Estimates for ideal, clean interfaces

crystal; theory; work of separation (WoS) [J/m2]
L12 NbRh3(111)/cubic Ir(110) interface; surrogate r2SCAN+rVV10; 5.13
hexagonal K3P(10-10)/rhombohedral MgAl2Se4(0001) interface; surrogate r2SCAN+rVV10; 0.25